Neural-network predictions for real and hypothetical materials (not calculations):

With ML-r2SCAN, we obtain for a NiGa/AlGaAs2(110) stack an interfacial energy per unit area (γ_int) of 1.0 J m⁻². With ML-r2SCAN, we obtain for CrB on c-BN(110) an interfacial energy per unit area (γ_int) of 4.8 J m⁻². Calculations on a ScGa2/ZnS(001) stack with ML-r2SCAN yield an interfacial energy per unit area (γ_int) of -0.2 J m⁻². Calculations on a RhSn/InGaAs2(001) stack with ML-r2SCAN yield an interfacial energy per unit area (γ_int) of 0.9 J m⁻². With ML-r2SCAN, we obtain for a PdCu3/O-terminated diamond(001) stack an interfacial energy per unit area (γ_int) of -0.7 J m⁻². With ML-r2SCAN, we obtain for a Sc5Pb3/Ga2AsSb(001) stack an interfacial energy per unit area (γ_int) of -0.8 J m⁻². Calculations on a CoSn2/Si(110) stack with ML-r2SCAN yield an interfacial energy per unit area (γ_int) of 0.6 J m⁻². Calculations on a V3Rh/Si(111) stack with ML-r2SCAN yield an interfacial energy per unit area (γ_int) of 0.0 J m⁻².